Within ML-r2SCAN+rVV10, single-layer BiOCl contacted by NiAl(110) is found to have a unrelaxed work of separation of 0.25 J/m².

Within ML-RPBE, the Sr3Be5ZnAs6 (10-10) surface [P31m] is found to have an adsorption energy of OH by RPBE of -0.97 eV.